Estimated by a model fitted to DFT

Compound & Functional & Remark & Work of separation [J/m²] \\
\hline
Im-3m Nb(110) on P4/mmm MnPt(101) & ML-estimated r2SCAN+rVV10 & - & 4.1 \\
Zr$_{3}$Te (110) [I$\bar{4}$]/RuS$_{2}$ (100) [Pa$\bar{3}$] & ML-estimated r2SCAN+rVV10 & this method failed a lab check: work of separation & 3.85 \\
Ni$_{3}$S$_{2}$ (01$\bar{1}$2) [R32]/Mo (100) [Im$\bar{3}$m] & ML-estimated r2SCAN+rVV10 & - & 4.41 \\
ZrS$_{3}$ (001) [P2$_{1}$/m]/ZnTe (100) [F$\bar{4}$3m] & ML-estimated r2SCAN+rVV10 & - & 0.25 \\